# Values estimated by a neural network for materials that may not exist (not first-principles results)

| compound | symmetry | functional | k-linear spin-splitting coefficient of the valence band [eV Å] |
|---|---|---|---|
| Ge15H12N2O4S | P-1 | ML-r2SCAN with spin–orbit coupling | 0.0000 |
| Na2O6Rb3Re | P1 | ML-r2SCAN with spin–orbit coupling | 0.0662 |
| Br2H6Ni | C2/m | ML-r2SCAN with spin–orbit coupling | 0.0000 |
| B10H10N2O7S2Zn2 | C2/c | ML-r2SCAN with spin–orbit coupling | 0.0000 |